Ca$_{3}$Zn$_{14}$Pt$_{6}$Rh$_{3}$Au (P$\bar{3}$m1, No. 164) was studied in ML-r2SCAN meta-GGA, where its spectral extent of optical hyperbolicity equals 0.00 eV.

Ba$_{2}$PtSc$_{3}$ (Pmm2, No. 25) was studied in ML-r2SCAN meta-GGA, where its spectral extent of optical hyperbolicity equals 0.00 eV.

Within ML-r2SCAN meta-GGA, BaMg$_{3}$Zn$_{2}$ (C2/m, No. 12) is found to have a spectral extent of optical hyperbolicity of 0.00 eV.

Within ML-r2SCAN meta-GGA, Hf$_{3}$Sc$_{3}$C$_{2}$N$_{2}$ (P4mm, No. 99) is found to have a spectral extent of optical hyperbolicity of 0.00 eV.

Within ML-r2SCAN meta-GGA, Ca2VCuSi6Sb2 (Pmma) is found to have a spectral extent of optical hyperbolicity of 0.05 eV.

PdAgZn$_{4}$ (C2/m, No. 12) was studied in ML-r2SCAN meta-GGA, where its spectral extent of optical hyperbolicity equals 0.00 eV.

Within ML-r2SCAN meta-GGA, PdAl$_{8}$ (I4/mmm, No. 139) is found to have a spectral extent of optical hyperbolicity of 0.00 eV.

MgAuRuP$_{2}$ (I$\bar{4}$m2, No. 119) was studied in ML-r2SCAN meta-GGA, where its spectral extent of optical hyperbolicity equals 0.00 eV.

Within ML-r2SCAN meta-GGA, LaNi$_{2}$GaSi (P4/nmm, No. 129) is found to have a spectral extent of optical hyperbolicity of 0.00 eV.

Al$_{2}$Sn (C2/m, No. 12) was studied in ML-r2SCAN meta-GGA, where its spectral extent of optical hyperbolicity equals 0.00 eV.

Within ML-r2SCAN meta-GGA, Ca$_{2}$MgIr$_{4}$Sn$_{3}$ (P$\bar{4}$m2, No. 115) is found to have a spectral extent of optical hyperbolicity of 0.00 eV.

Mg₂Pd₂Tb (I4/mmm) was studied in ML-r2SCAN meta-GGA, where its spectral extent of optical hyperbolicity equals 0.00 eV.

Ir$_{3}$AuP$_{4}$ (I4/mmm, No. 139) was studied in ML-r2SCAN meta-GGA, where its spectral extent of optical hyperbolicity equals 0.00 eV.

Within ML-r2SCAN meta-GGA, Tb$_{2}$Ni$_{7}$P$_{4}$ (Pmn2$_{1}$, No. 31) is found to have a spectral extent of optical hyperbolicity of 0.00 eV.

Nb$_{2}$Co$_{2}$In (I$\bar{4}$m2, No. 119) was studied in ML-r2SCAN meta-GGA, where its spectral extent of optical hyperbolicity equals 0.00 eV.

TaCo$_{9}$Ir$_{13}$Pt$_{12}$ (P$\bar{3}$1m, No. 162) was studied in ML-r2SCAN meta-GGA, where its spectral extent of optical hyperbolicity equals 0.00 eV.

Lu$_{2}$Cu$_{2}$Ag (P4/mbm, No. 127) was studied in ML-r2SCAN meta-GGA, where its spectral extent of optical hyperbolicity equals 0.00 eV.

Sr$_{5}$La$_{2}$Mn$_{2}$Ni$_{10}$Ge$_{4}$ (P$\bar{3}$m1, No. 164) was studied in ML-r2SCAN meta-GGA, where its spectral extent of optical hyperbolicity equals 0.00 eV.

Cu$_{4}$Pd$_{2}$O (Cmce, No. 64) was studied in ML-r2SCAN meta-GGA, where its spectral extent of optical hyperbolicity equals 0.00 eV.

Ca$_{3}$Zn$_{2}$In$_{3}$ (C2/m, No. 12) was studied in ML-r2SCAN meta-GGA, where its spectral extent of optical hyperbolicity equals 0.00 eV.

Within ML-r2SCAN meta-GGA, SrIr6FeP3 (P-6m2) is found to have a spectral extent of optical hyperbolicity of 0.00 eV.

LiCoSn$_{4}$ (I4/mcm, No. 140) was studied in ML-r2SCAN meta-GGA, where its spectral extent of optical hyperbolicity equals 0.00 eV.

LaGaRh (P-6m2) was studied in ML-r2SCAN meta-GGA, where its spectral extent of optical hyperbolicity equals 0.00 eV.

AgPuNS (R$\bar{3}$m, No. 166) was studied in ML-r2SCAN meta-GGA, where its spectral extent of optical hyperbolicity equals 0.00 eV.